ML-DFT-r2SCAN gives Ta$_{5}$WS$_{2}$ [I4/mmm, #139] a R(450 nm) of 50.3 %.

ML-DFT-r2SCAN gives Ba$_{2}$AlGe [P2$_{1}$/m, #11] a R(450 nm) of 42.6 %.

ML-DFT-r2SCAN predicts that Ag$_{3}$F$_{4}$ [I4/mmm, #139] has a R(450 nm) of 6.3 %.

ML-DFT-r2SCAN gives Ba$_{3}$LaAu$_{4}$ [P4/mmm, #123] a R(450 nm) of 23.8 %.

ML-r2SCAN+rVV10 gives LaYIn$_{3}$Se$_{6}$S [Pmm2, #25] a R(450 nm) of 31.9 %.

ML-DFT-r2SCAN predicts that Zr4CuBiC2 [P-6m2] has a R(450 nm) of 43.5 %.

ML-DFT-r2SCAN gives RhPt$_{2}$In$_{3}$ [P$\bar{6}$, #174] a R(450 nm) of 45.4 %.

ML-DFT-r2SCAN predicts that Pd$_{2}$IrPt$_{4}$ [Cmmm, #65] has a R(450 nm) of 72.1 %.

ML-DFT-r2SCAN predicts that La$_{2}$GaFeSi$_{7}$Tc [R3m, #160] has a R(450 nm) of 52.5 %.

ML-DFT-r2SCAN gives Ti$_{2}$NbNi [Fm$\bar{3}$m, #225] a R(450 nm) of 58.0 %.

ML-DFT-r2SCAN predicts that TbThPd [P4$_{2}$/mcm, #132] has a R(450 nm) of 55.6 %.

ML-DFT-r2SCAN predicts that ZnRu2Cu [P4/mmm] has a R(450 nm) of 63.2 %.